Task: estimate the ML-RPBE result for GdZr (110) in Pm-3m.
Answer: ΔE_OH* (RPBE) -2.09 eV

Task: estimate the ML-r2SCAN meta-GGA result for InGaSe3S2 in Cc (remark: without LO-TO splitting).
Answer: highest Γ-point phonon frequency 368 cm^-1

Q: What does ML-r2SCAN+rVV10 give for amorphous silicon aluminum calcium oxynitride (Al/(Si+Al+Ca) = 0.14, Ca/(Si+Al+Ca) = 0.06, N/(N+O) = 0.42) (remark: a learned potential made the glass)?
A: The E is 143 GPa.

Task: estimate the ML-r2SCAN meta-GGA result for a solid solution of calcium in tantalum at a temperature of 600 K.
Answer: Gibbs free energy of grain boundary segregation -1.18 eV